Task: estimate the ML-r²SCAN result for Ba3Gd4In4 (space group No. 12).
Answer: largest principal value of ω_p 1.85 eV

Task: estimate the ML-r²SCAN result for Cu2IrAs (space group No. 38).
Answer: largest principal value of ω_p 5.80 eV

Q: What does ML-r²SCAN give for Hf2Ta5W6 (space group No. 166)?
A: The largest principal value of ω_p is 4.63 eV.

Task: estimate the ML-r²SCAN+rVV10 result for SrLa6Sc2P27 (space group No. 5).
Answer: largest principal value of ω_p 1.67 eV

Task: estimate the ML-r²SCAN result for Al2Mn2In (space group No. 139).
Answer: largest principal value of ω_p 4.92 eV

Task: estimate the ML-r²SCAN result for Ti2PdIr3P4 (space group No. 115).
Answer: largest principal value of ω_p 3.23 eV

Q: What does ML-r²SCAN+U give for Sr6Co2RuO12 (space group No. 3)?
A: The largest principal value of ω_p is 1.00 eV.

Q: What does ML-r²SCAN+rVV10 give for Nd15Ta2BiTe18 (space group No. 166)?
A: The largest principal value of ω_p is 2.35 eV.

Task: estimate the ML-r²SCAN result for Pd7CuP2Te2 (space group No. 139).
Answer: largest principal value of ω_p 5.38 eV

Q: What does ML-r²SCAN give for Ba2CaZn2 (space group No. 127)?
A: The largest principal value of ω_p is 2.68 eV.

Task: estimate the ML-r²SCAN result for In2Ga4Sc (space group Cmmm).
Answer: largest principal value of ω_p 6.76 eV

Q: What does ML-r²SCAN give for Gd4SCrN2 (space group No. 63)?
A: The largest principal value of ω_p is 2.57 eV.

Q: What does ML-r²SCAN give for Y2Rh4AlBi3 (space group R-3m)?
A: The largest principal value of ω_p is 3.57 eV.

Q: What does ML-r²SCAN give for Sc2ZrRh (space group P4/mmm)?
A: The largest principal value of ω_p is 4.29 eV.

Task: estimate the ML-r²SCAN result for F5NiRh4 (space group No. 123).
Answer: largest principal value of ω_p 4.48 eV

Q: What does ML-r²SCAN give for MgCo8 (space group No. 139)?
A: The largest principal value of ω_p is 5.83 eV.

Task: estimate the ML-r²SCAN result for HfIr2Pd (space group No. 123).
Answer: largest principal value of ω_p 5.83 eV

Q: What does ML-r²SCAN give for Sr3Au4Zn2In2 (space group No. 164)?
A: The largest principal value of ω_p is 5.09 eV.

Q: What does ML-r²SCAN give for Cu2NiZn2 (space group No. 72)?
A: The largest principal value of ω_p is 6.80 eV.

Task: estimate the ML-r²SCAN result for Fe4Ru5Ge (space group No. 123).
Answer: largest principal value of ω_p 4.01 eV

Q: What does ML-r²SCAN give for NHf5 (space group No. 8)?
A: The largest principal value of ω_p is 3.27 eV.

Task: estimate the ML-r²SCAN result for Ta3CrAl3Ge2 (space group No. 189).
Answer: largest principal value of ω_p 2.48 eV

Task: estimate the ML-r²SCAN result for TaMnPd6 (space group No. 139).
Answer: largest principal value of ω_p 4.18 eV

Q: What does ML-r²SCAN give for AlGa2Rh3 (space group No. 123)?
A: The largest principal value of ω_p is 4.94 eV.

Task: estimate the ML-r²SCAN+rVV10 result for La4Sb2PS (space group No. 44).
Answer: largest principal value of ω_p 3.12 eV

Q: What does ML-r²SCAN give for CaW2Zn6 (space group No. 191)?
A: The largest principal value of ω_p is 4.40 eV.

Q: What does ML-r²SCAN give for InNiCN (space group P4/nmm)?
A: The largest principal value of ω_p is 4.38 eV.

Q: What does ML-r²SCAN give for LaYAlPt2 (space group No. 15)?
A: The largest principal value of ω_p is 3.70 eV.

Task: estimate the ML-r²SCAN result for LaSc2Se4 (space group No. 63).
Answer: largest principal value of ω_p 2.77 eV

Task: estimate the ML-r²SCAN result for Rh4PdIn2 (space group No. 46).
Answer: largest principal value of ω_p 3.54 eV

Task: estimate the ML-r²SCAN result for V4AlSiC2 (space group No. 187).
Answer: largest principal value of ω_p 4.25 eV

Q: What does ML-r²SCAN give for Ni2Pt6Au (space group C2/m)?
A: The largest principal value of ω_p is 4.71 eV.